Estimated by a model fitted to DFT

formula, functional, remark, W_sep [J/m²]
Zn(0001) on CaZrO3(001), surrogate r2SCAN+rVV10, this method failed a lab check: a work of adhesion's change between two substrates, 0.8
cubic V3Si(110)/rhombohedral KLaTe2(10-14) interface, surrogate r2SCAN+rVV10, this method failed a lab check: work of separation, 1.3
Cmcm TiSi2(010) on I4/mmm Y2BiO2(001), surrogate r2SCAN+rVV10, -, 2.8
hexagonal ZnO(10-10)/monoclinic ScTaO4(010) interface, surrogate r2SCAN+rVV10, -, 1.9